ML-r²SCAN+rVV10 predicts that C$_{20}$H$_{15}$ClF$_2$O in P-1 has a mean electron mass of 7.1 m_e. ML-r²SCAN+rVV10 gives C12H12Cl2As2Zn in P21/m a mean electron mass of 2.76 m_e. ML-r2SCAN predicts that Ir4 O24 Sb3 Sr8 Ta1 in Pmm2 has a mean electron mass of 0.71 m_e. ML-r²SCAN+rVV10 gives Br33 Cd17 Cl2 In1 in Cm a mean electron mass of 0.46 m_e.